Surrogate-model predictions

Compound & Space group & System & Functional & Remark & Result \\
\hline
HfO2 & Pca21 & P migration by the vacancy mechanism, polar orthorhombic, on O's site, paired with a vacancy of O, charge 0 & surrogate r2SCAN & - & migration barrier 2.2 eV \\
zircon-type hafnium silicate & - & pair made of the Na interstitial and Mn substituting for Hf & ML-estimated HSE06 & - & binding energy (positive if they attract) (Mn_Hf(-2) + Na_i(+1) → Mn_Hf–Na_i(-1)) 1.61 eV \\
ZrO2 & P42/nmc & Se migration by the vacancy mechanism, tetragonal, on O's site, paired with a vacancy of O, charge 0 & estimated r2SCAN & - & migration barrier 2.9 eV \\
monoclinic HfZrO$_4$ (HZO) & Pc & pair made of a Zr monovacancy and Na substituting for Zr, ordered alloy & surrogate HSE06 & - & binding energy (positive if they attract) (Na_Zr(0) + v_Zr(0) → Na_Zr–v_Zr(0)) 1.45 eV \\
4H-silicon carbide & P6$_3$mc & pair made of the Ni interstitial and Ti substituting for Si & ML-estimated HSE06 & - & binding energy (positive if they attract) (Fermi level at the valence band's top) 0.46 eV \\
rutile SnO2 & P42/mnm & C on O's site next to Ta on Sn's site & ML-HSE06 & - & binding energy (positive if they attract) (C_O(+6) + Ta_Sn(+1) → C_O–Ta_Sn(+7)) -1.66 eV \\
cubic indium oxide & - & pair made of I substituting for O and C substituting for O & ML-estimated HSE06 & shallow levels aren't counted & transition level above valence band (+1/0) 2.57 eV \\
rhombohedral lanthanum aluminate & R$\bar{3}$c & pair made of an Al monovacancy and Ag substituting for Al & ML-predicted HSE06 & shallow levels aren't counted & transition level above valence band (+2/+1) 0.27 eV \\
tetragonal ZrSiO$_4$ (zirconium silicate) & I4$_1$/amd & pair made of Te substituting for O and Ni substituting for Si & estimated HSE06 & - & binding energy (positive if they attract) (Fermi level at the valence band's top) 2.16 eV \\
C & Fd-3m & interstitial Cu next to interstitial H & ML-estimated HSE06 & - & binding energy (positive if they attract) (Cu_i(+1) + H_i(0) → Cu_i–H_i(+1)) 0.64 eV \\
wurtzite gallium nitride & - & pair made of Zr substituting for Ga and Sr substituting for Ga & ML-HSE06 & - & binding energy (positive if they attract) (between neutral defects) 3.1 eV \\
zinc blende ZnTe & - & diffusion of interstitial P, q = +3 & ML-r2SCAN & - & migration barrier 1.01 eV \\
zinc-blende GaAs & F-43m & O on As's site next to Se on As's site & estimated HSE06 & - & binding energy (positive if they attract) (Fermi level at mid-gap) 0.12 eV \\
2H-tungsten diselenide & P6$_3$/mmc & pair made of the Cr interstitial and Re substituting for W & ML-estimated HSE06 & - & binding energy (positive if they attract) (Fermi level at mid-gap) 0.32 eV \\
rutile germanium dioxide & - & diffusion of interstitial Sb, q = -1 & surrogate HSE06 & - & migration barrier 1.11 eV \\
theta-alumina & - & pair made of Te substituting for O and Sr substituting for Al & ML-HSE06 & - & binding energy (positive if they attract) (Sr_Al(-1) + Te_O(0) → Sr_Al–Te_O(-1)) 0.5 eV \\
diamond cubic Si & Fd-3m & Sb on Si's site next to interstitial Co & ML-HSE06 & - & binding energy (positive if they attract) (Sb_Si(+1) + Co_i(0) → Sb_Si–Co_i(+1)) -0.11 eV \\
zinc blende aluminum arsenide & - & diffusion of interstitial Sn, q = +2 & estimated HSE06 & - & migration barrier 1.35 eV \\
gallium antimonide-I & - & pair made of Mg substituting for Ga and a Ga antisite on the Sb site & ML-estimated HSE06 & shallow levels aren't counted & transition level above valence band (-1/-2) 0.56 eV \\
orthorhombic Si$_2$N$_2$O (disilicon dinitride oxide) & Cmc2$_1$ & pair made of Ca substituting for Si and C substituting for O & ML-HSE06 & - & binding energy (positive if they attract) (C_O(-1) + Ca_Si(-2) → C_O–Ca_Si(-3)) -1.69 eV \\
A-type lanthanum oxide & - & pair made of Zr substituting for La and P substituting for La & ML-predicted HSE06 & - & binding energy (positive if they attract) (P_La(-3) + Zr_La(+1) → P_La–Zr_La(-2)) 0.76 eV \\
2H-aluminum nitride & - & pair made of the Co interstitial and Fe substituting for Al & surrogate HSE06 & - & binding energy (positive if they attract) (Fe_Al(-1) + Co_i(0) → Fe_Al–Co_i(-1)) 0.89 eV \\
diamond-cubic Ge & Fd-3m & Ga on Ge's site next to interstitial Cu & ML-predicted HSE06 & - & binding energy (positive if they attract) (Ga_Ge(-1) + Cu_i(+1) → Ga_Ge–Cu_i(0)) 0.41 eV \\
MgO & Fm-3m & P on O's site next to a vacancy of O & ML-predicted HSE06 & - & binding energy (positive if they attract) (Fermi level at the conduction band's bottom) 0.37 eV \\
wurtzite beryllium oxide & - & pair made of Hf substituting for Be and C substituting for Be & surrogate HSE06 & shallow levels aren't counted & transition level above valence band (-3/-4) 8.73 eV \\
rutile titanium dioxide & - & pair made of the H interstitial and Se substituting for O & ML-predicted HSE06 & - & binding energy (positive if they attract) (Fermi level at mid-gap) 0.07 eV \\
orthorhombic yttrium fluoride & - & diffusion of interstitial Nb, q = +2 & estimated r2SCAN & - & migration barrier 1.7 eV \\
beta-silicon nitride & P6$_3$/m & pair made of I substituting for N and Be substituting for Si & ML-estimated HSE06 & shallow levels aren't counted & transition level above valence band (+1/0) 0.61 eV \\
beta-gallium oxide & C2/m & pair made of S substituting for O and Cd substituting for Ga & ML-predicted HSE06 & shallow levels aren't counted & transition level above valence band (+1/-1) 2.01 eV \\
CaF2 & Fm-3m & Co migration by the interstitial mechanism, fluorite-type, charge 0 & ML-predicted HSE06 & - & migration barrier 1.09 eV \\
wurtzite ZnO & P63mc & Ag on Zn's site next to B on Zn's site & ML-estimated HSE06 & - & binding energy (positive if they attract) (Ag_Zn(0) + B_Zn(+1) → Ag_Zn–B_Zn(+1)) 0.49 eV \\
C-type yttrium oxide & - & pair made of Ti substituting for Y and Ga substituting for Y & ML-HSE06 & - & binding energy (positive if they attract) (Ga_Y(+1) + Ti_Y(+1) → Ga_Y–Ti_Y(+2)) 0.28 eV \\